# Estimates from a network trained on simulations for real and hypothetical materials

* AlGaN2(000-1) with a MnB overlayer: ML-r2SCAN with HSE06 band edges (remark: this method failed a lab check) φBn 1.45 eV
* β-(AlxGa1−x)2O3 (x = 0.75)/β-ScBO3 interface on a (010) β-Al0.75Ga1.25O3 substrate: an ML model of a dielectric-dependent hybrid+SOC (remark: this method failed a lab check) band offset CBM(β-ScBO3) − CBM(β-Al1.5Ga0.5O3) -0.37 eV